Machine-learning estimates, not calculations

Formula; Space group; Case; Method; Remark; Ε(+4/+3) above the valence band maximum [eV]
wurtzite AlN; P63mc; Sb_Al-Si_N pair; estimated HSE06; shallow levels aren't counted; 0.41